Approximate values from a learned model for known or invented materials

1. tetragonal SrCaIn10Pd4 (P4mm, tetragonal), (001) slab: ML-RPBE adsorption energy of H by RPBE 0.11 eV